Machine-learning estimates, not calculations

Task: estimate the ML-predicted r2SCAN+rVV10 result for hexagonal YSi2(11-20) on a tetragonal BaTe2(112) substrate (remark: this method failed a lab check: work of separation).
Answer: work of separation 0.85 J/m²

Task: estimate the ML-predicted r2SCAN+rVV10 result for a CuAu(101) coating on RuSi(110) (remark: this method has passed no lab check, and failed one on pairs that react).
Answer: work of separation 2.54 J/m²

Q: What does ML-predicted r2SCAN+rVV10 give for B1 LiF(100) on a ReO3-type ScF3(100) substrate?
A: The work of separation is 0.24 J/m².

Task: estimate the ML-predicted r2SCAN+rVV10 result for hexagonal Nb3S4(10-10) on a B3 BeTe(110) substrate (remark: this method failed a lab check: work of separation).
Answer: work of separation 0.86 J/m²

Q: What does ML-predicted r2SCAN+rVV10 give for hexagonal Mo2GaC(0001) on a cubic InSb(111)A substrate (remark: this method failed a lab check: work of separation)?
A: The work of separation is 3.1 J/m².

Task: estimate the ML-predicted r2SCAN+rVV10 result for hexagonal AlB2(0001) on a rhombohedral YOF(01-12) substrate (remark: this method failed a lab check: work of separation).
Answer: work of separation 0.88 J/m²

Task: estimate the ML-predicted r2SCAN+rVV10 result for monoclinic Ga2Se3(010) on a cubic Xe(111) substrate.
Answer: work of separation 0.18 J/m²

Task: estimate the ML-predicted r2SCAN+rVV10 result for cubic HfW2(111) on a trigonal MgO2H2(0001) substrate (remark: this method failed a lab check: work of separation).
Answer: work of separation 1.45 J/m²

Task: estimate the ML-predicted r2SCAN+rVV10 result for cubic LaNi2(111) on a body-centered cubic Mo(110) substrate.
Answer: work of separation 2.98 J/m²

Task: estimate the ML-predicted r2SCAN+rVV10 result for P42/mnm MgF2(100) on F-43m BP(100).
Answer: work of separation 0.41 J/m²

Task: estimate the ML-predicted r2SCAN+rVV10 result for I4/mmm In(110) on P63/mmc BaNiO3(10-10) (remark: this method failed a lab check: work of separation).
Answer: work of separation 0.85 J/m²

Task: estimate the ML-predicted r2SCAN+rVV10 result for hexagonal TaSi2(10-10) on a hexagonal V2AlC(0001) substrate.
Answer: work of separation 4.55 J/m²

Task: estimate the ML-predicted r2SCAN+rVV10 result for cubic HfRu(111) on a MAX-phase V2GaC(0001) substrate.
Answer: work of separation 4.94 J/m²

Q: What does ML-predicted r2SCAN+rVV10 give for cubic PbSe(100) on a rhombohedral double perovskite Ba2BiSbO6(01-12) substrate?
A: The work of separation is 0.64 J/m².

Q: What does ML-predicted r2SCAN+rVV10 give for monoclinic Sr2Ru3O10(100) on a tetragonal TaP(001) substrate?
A: The work of separation is 4.02 J/m².

Q: What does ML-predicted r2SCAN+rVV10 give for tetragonal Ag2BaGeS4(110) on a rhombohedral NaLuS2(10-14) substrate?
A: The work of separation is 0.64 J/m².

Task: estimate the ML-predicted r2SCAN+rVV10 result for a La(001) coating on Ta-terminated Ta2N(0001) (remark: this method has passed no lab check, and failed one on pairs that react).
Answer: work of separation 2.96 J/m²

Task: estimate the ML-predicted r2SCAN+rVV10 result for TiAl3-type NbGa3(001) on an orthorhombic CuSe2(010) substrate.
Answer: work of separation 2.03 J/m²

Q: What does ML-predicted r2SCAN+rVV10 give for cubic Si(111) on an orthorhombic MgTi2O5(001) substrate?
A: The work of separation is 1.7 J/m².

Q: What does ML-predicted r2SCAN+rVV10 give for orthorhombic YCuS2(001) on a rhombohedral RbHoS2(11-20) substrate?
A: The work of separation is 0.53 J/m².

Q: What does ML-predicted r2SCAN+rVV10 give for I4/mcm Nb5Ge3(101) on Pna21 MgGeN2(010) (remark: this method failed a lab check: work of separation)?
A: The work of separation is 2.74 J/m².

Task: estimate the ML-predicted r2SCAN+rVV10 result for I4/m Ti4O5(100) on Pm-3m ZrRu(111).
Answer: work of separation 3.57 J/m²

Q: What does ML-predicted r2SCAN+rVV10 give for tetragonal Ba2Nb5O9(001) on an orthorhombic In4Se3(010) substrate (remark: this method failed a lab check: work of separation)?
A: The work of separation is 0.58 J/m².

Task: estimate the ML-predicted r2SCAN+rVV10 result for rhombohedral LiCoO2(10-14) on a rhombohedral La4Ti3O12(10-14) substrate.
Answer: work of separation 0.97 J/m²

Task: estimate the ML-predicted r2SCAN+rVV10 result for B2 TlCl(100) on a tetragonal BaMoO4(112) substrate.
Answer: work of separation 0.36 J/m²

Task: estimate the ML-predicted r2SCAN+rVV10 result for cubic VH2(110) on a hexagonal YCu5(10-10) substrate.
Answer: work of separation 2.56 J/m²

Q: What does ML-predicted r2SCAN+rVV10 give for hexagonal Ti2AlC(0001) on a rhombohedral NaHoS2(10-14) substrate (remark: this method failed a lab check: work of separation)?
A: The work of separation is 1.86 J/m².

Task: estimate the ML-predicted r2SCAN+rVV10 result for 1T-PtTe2(0001) on a β-DyH2(111) substrate.
Answer: work of separation 1.22 J/m²

Task: estimate the ML-predicted r2SCAN+rVV10 result for tetragonal RuIn3(001) on a cubic MgTe2(100) substrate.
Answer: work of separation 1.59 J/m²

Task: estimate the ML-predicted r2SCAN+rVV10 result for Fm-3m NbN(100) on P42/mnm MgF2(110) (remark: this method failed a lab check: work of separation).
Answer: work of separation 0.9 J/m²

Q: What does ML-predicted r2SCAN+rVV10 give for orthorhombic ZrPtGe(100) on a tetragonal SmSF(001) substrate (remark: this method failed a lab check: work of separation)?
A: The work of separation is 2.36 J/m².

Q: What does ML-predicted r2SCAN+rVV10 give for orthorhombic Sc2Te3(001) on a rhombohedral NaTmS2(10-14) substrate?
A: The work of separation is 0.54 J/m².